Formula & Space group & Case & Functional & Remark & Result \\
\hline
amorphous Si₀.₆₉Ba₀.₁₈Nb₀.₀₈Al₀.₀₅OxNy (N/(N+O) = 0.38) & - & - & ML-DFT-r2SCAN & a learned potential made the glass & εs 9.2 \\
amorphous As25Sb11S64 & - & - & ML-r2SCAN with HSE06's shift & a learned potential made the glass; this method failed a lab check & estimated Tauc optical gap 2.02 eV \\
monoclinic In₆Al₆Si₃Ge₂Se₁₃S₃ & P2₁/c & temperature: 300 & ML-r2SCAN+rVV10 & - & κL (avg., isotopically pure, 300 K, r2SCAN-BTE) 3.05 W/m·K \\
trigonal Mn₂CaAs₂(101̄1) slab & P3̄m1 & from the bulk band edges & ML-DFT-r2SCAN & - & IP 3.66 eV \\
AlGaAs₂ (001)–Rh₃Te₂ interface & - & - & ML-DFT-r2SCAN & - & specific interfacial energy 0.48 J m-2 \\
GaHgGeSe4 & Ama2 & - & ML-r2SCAN+rVV10 & - & electron effective mass 0.47 mₑ \\
CaFe2O4-type La₂BaO₄ & - & - & ML-DFT-r2SCAN & without LO-TO splitting & highest Γ-point phonon frequency 537 cm⁻¹ \\
amorphous Hf₀.₆₄Al₀.₃₂Sc₀.₀₄O₁.₈₂ & - & - & ML-r2SCAN+rVV10 & a learned potential made the glass & E_form -3.59 eV per atom \\